Machine-learning estimates for possibly hypothetical materials.

Q: What does ML-PBEsol+U give for BiF₄ (Fdd2)?
A: The largest longitudinal piezoelectric stress constant is 0.52 C m⁻².